Formula  Symmetry  Case  Method  Remark  Result
Fm-3m Ir (100) on C2/c Y2MoO6 (010)  -  -  ML-r2SCAN+rVV10  this method failed a lab check  ideal work of separation 1.79 J m-2
Lu(OH)Se  P21/m, No. 11  vacancy on the H sublattice, in the growth limit that most favours this defect  ML-r2SCAN with HSE06 band edges  further charges may be stable  midgap formation energy 0.00 eV
ScAsS3  Pnma, No. 62  Se dopant on an As site  ML-DD-RSH-CAM  further charges may be stable  (+1/0) level relative to the valence band maximum 0.73 eV
YAs on GaN(10-10)  -  -  ML-r2SCAN with HSE06 band edges  this method failed a lab check  n-SBH 1.06 eV
KRb10Ag3MoSe10  P-1, No. 2  -  ML-r²SCAN  -  high-frequency relative permittivity 4.60
ordered BeSn0.5Si0.5Sb2  I-4, No. 82  vacancy on the Sb sublattice  ML-DD-RSH-CAM  further charges may be stable  (0/−1) level relative to the valence band maximum 0.41 eV
R-3m As (0001)/I-42d AgGaS2 (101) interface  -  -  ML-r2SCAN+rVV10 with HSE06 band edges  this method failed a lab check  n-SBH 0.95 eV
In0.125Ga0.875Sb/In0.4375Al0.5625As0.3125Sb0.6875 heterostructure, (110) orientation, at the in-plane lattice constant of InAs  -  -  ML-HSE06 + spin-orbit coupling  this method failed a lab check  conduction band discontinuity ΔE_c (positive if higher in In0.4375Al0.5625As0.3125Sb0.6875) 0.20 eV
Sc-Nb-Pd compound ScNbPd6  P4/mmm, No. 123  -  ML-r²SCAN  -  estimated E_gap 0.00 eV
In0.3125Ga0.6875As/In0.0625Al0.375Ga0.5625As0.1875P0.8125 heterostructure, (001) orientation, at the in-plane lattice constant of In0.4375Al0.5625As0.4375P0.5625  -  -  ML-HSE06 + spin-orbit coupling  this method failed a lab check  valence band discontinuity ΔE_v (positive if higher in In0.3125Ga0.6875As) 0.43 eV
V-Fe-Pt compound V4FePt5  P4/mmm, No. 123  -  ML-r²SCAN  -  plasma energy 4.31 eV
calcium gold sulfide CaAu2S4  P312, No. 149  (11-20) slab, from the bulk band edges  ML-r²SCAN  -  valence band maximum below the vacuum level 6.30 eV
non-crystalline Ba0.45S0.38Te0.17  -  -  ML-r2SCAN+rVV10  a learned potential made the glass  formation energy E_f -1.75 eV/atom
Mg-Hf-Ni-Bi compound MgHfNi2Bi2  I-42d, No. 122  -  ML-r2SCAN and r2SCAN+rVV10  -  static k value 28.3
ZrSi2–Ge (110) interface  -  -  ML-r2SCAN with HSE06 band edges  this method failed a lab check  n-SBH 0.53 eV
Au3Sn2Bi2  C2/m  -  ML-r2SCAN+rVV10  -  plasma energy 5.70 eV